Estimates, from a fitted model

# ML-estimated fundamental gap [electronvolts]
CuHgSBr$_{0.3}$Cl$_{0.7}$ (#51) | 1.94
Ca$_{2}$BeSb$_{2}$ | 0.83
Pr$_{2.91}$La$_{0.09}$IrO$_{7}$ | 0.44
Sr$_{2}$Zn$_{0.9}$Ba$_{0.1}$Se$_{3}$ (#62) | 2.73
RbZn$_{2}$BiCl$_{2}$O$_{3}$ | 3.96
Na$_{4}$Co$_{3}$P$_{3.75}$As$_{0.25}$H$_{18}$O$_{24}$ (#14) | 3.78
Ba$_{8.007}$Ge$_{1.943}$Si$_{0.1}$Bi$_{7.949}$Se$_{24}$ | 0.79
AgZnInO3 | 2.42